Properties predicted by machine learning:

Within ML-r²SCAN+rVV10, ZrNCl [P2₁/c] is found to have a shear modulus of 33.5 GPa.
CrNi₆Ge₂B [C2/m] was studied in ML-r²SCAN+rVV10, where its shear modulus equals 62 GPa.